Estimated by a model fitted to DFT

{"formula": "Nb2AlC (0001) on a Ho (10-11) substrate", "xc": "ML-r2SCAN+rVV10", "work of interfacial separation [J/m2]": 3.38}
{"formula": "PtCoO2 (0001) on a ZnSe (100) substrate", "xc": "ML-r2SCAN+rVV10", "remark": "this method failed a lab check: work of separation", "work of interfacial separation [J/m2]": 2.91}
{"formula": "TiAl3 (101) on a Pt3Te4 (0001) substrate", "xc": "ML-r2SCAN+rVV10", "work of interfacial separation [J/m2]": 1.55}
{"formula": "CoPt (100) on an YNiSb (110) substrate", "xc": "ML-r2SCAN+rVV10", "remark": "this method failed a lab check: work of separation", "work of interfacial separation [J/m2]": 3.3}
{"formula": "TiAlN2 (001) [rock salt (100)] on a SrHg (111) substrate", "xc": "ML-r2SCAN+rVV10", "work of interfacial separation [J/m2]": 1.23}
{"formula": "MoSi2 (101) on a Nb3B4 (001) substrate", "xc": "ML-r2SCAN+rVV10", "work of interfacial separation [J/m2]": 4.07}
{"formula": "TiSb2 (110) on a CoGa (110) substrate", "xc": "ML-r2SCAN+rVV10", "work of interfacial separation [J/m2]": 2.23}
{"formula": "Pm-3m ScPd3(110) on R-3m NaTmS2(0001)", "xc": "ML-r2SCAN+rVV10", "remark": "this method failed a lab check: work of separation", "work of interfacial separation [J/m2]": 1.24}
{"formula": "Pt2Si (101) on a NdMg2 (110) substrate", "xc": "ML-r2SCAN+rVV10", "work of interfacial separation [J/m2]": 3.01}
{"formula": "Ru2Si (100) on a ZrSi2 (021) substrate", "xc": "ML-r2SCAN+rVV10", "work of interfacial separation [J/m2]": 4.6}
{"formula": "C2/m NbAs2(20-1) on I4/m Ti4O5(001)", "xc": "ML-r2SCAN+rVV10", "work of interfacial separation [J/m2]": 2.23}
{"formula": "Pt3Ge2 (101) on a K2O (111) substrate", "xc": "ML-r2SCAN+rVV10", "remark": "this method failed a lab check: work of separation", "work of interfacial separation [J/m2]": 0.97}
{"formula": "R-3m Ba3As2O8(0001) on P213 RuGe(100)", "xc": "ML-r2SCAN+rVV10", "work of interfacial separation [J/m2]": 0.65}
{"formula": "Sn (100) on a LiGa (100) substrate", "xc": "ML-r2SCAN+rVV10", "work of interfacial separation [J/m2]": 1.14}
{"formula": "RuAl (110) bonded to SrF2 (111)", "xc": "ML-r2SCAN+rVV10", "remark": "this method failed a lab check: a work of adhesion's change between two substrates", "work of separation (WoS) [J/m2]": 0.49}
{"formula": "hexagonal MoTe2 (0001) on a BeP2 (11-1) substrate", "xc": "ML-r2SCAN+rVV10", "work of interfacial separation [J/m2]": 0.35}
{"formula": "NdZn (100) on a Cu (100) substrate", "xc": "ML-r2SCAN+rVV10", "work of interfacial separation [J/m2]": 2.92}
{"formula": "P6/mmm TaB2(10-11) on Pm-3m CoGa(110)", "xc": "ML-r2SCAN+rVV10", "work of interfacial separation [J/m2]": 3.09}
{"formula": "Fd-3m LaNi2(100) on Pm-3m VIr3(110)", "xc": "ML-r2SCAN+rVV10", "work of interfacial separation [J/m2]": 4.22}
{"formula": "HfTe3 (001) on an OsP2 (101) substrate", "xc": "ML-r2SCAN+rVV10", "remark": "this method failed a lab check: work of separation", "work of interfacial separation [J/m2]": 0.97}
{"formula": "Ru7B3 (0001) on a CeO2 (111) substrate", "xc": "ML-r2SCAN+rVV10", "remark": "this method failed a lab check: work of separation", "work of interfacial separation [J/m2]": 2.19}
{"formula": "Ta2N (10-10) on a KrF2 (101) substrate", "xc": "ML-r2SCAN+rVV10", "remark": "this method failed a lab check: work of separation", "work of interfacial separation [J/m2]": 6.97}
{"formula": "CdTe (100) on a MgF2 (100) substrate", "xc": "ML-r2SCAN+rVV10", "work of interfacial separation [J/m2]": 0.33}
{"formula": "PtSn (10-11) on a PtGe (001) substrate", "xc": "ML-r2SCAN+rVV10", "work of interfacial separation [J/m2]": 2.3}